Estimates, from a fitted model

Columns: ML-estimated rigidity modulus [GPa]; ML-estimated enthalpy of formation from the elements [eV per atom]
Fe3.04Pd0.8624Ni0.0176Pt0.08 (Pm-3m), 55 -0.04
Ni0.2Li0.8, 8.9 0.01
Cs2CTe, 5.1 -0.54
CuAsPt5, 62 -0.17
TiSr2SiO6, 119 -3.4
Cu2AlSc, 51 -0.41
Ga2AlFe2, 61 -0.24
CuNiV, 73 -0.05
Co5Sc6O14, 67 -2.8
Ru9Ir3Co, 173 0.02
Ti3AlONb (P63/mmc), 86 -1.2
AgAlCu2, 40.0 -0.11
Ag9Zn3Sm2P7, 35.9 -0.39
BeNa3F5, 21.6 -3.2
LiNb0.2Ta0.8O3, 78 -2.9
Cd2MgSb2Ti, 28.3 -0.32
Mo7Cu9Mn3Ce2, 58 -0.02
Ga6H, 28.7 0.00
SnCa2GeO6, 92 -2.6
Ni3Te2C3O13, 38.6 -1.3
CaAsCO4, 24.9 -2.0
Ti6TmP7O31, 48.5 -2.9
CoTb2B5F23, 21.7 -3.3
Mg0.99Al0.01Si2, 30.3 -0.04
Mg1.7Zn0.3Si0.44Sn0.55Bi0.01 (Fm-3m), 38.2 -0.22
Cu2Pd2Au, 47.2 -0.14
In4Pm6S15, 33.8 -1.7
NiNb4C3, 126 -0.59
Pt3Sr8, 10.2 -0.56
SrBr2F8, 8.6 -1.8
Cl7O5F11, 5.7 -0.57
Ni3Eu, 45.8 -0.24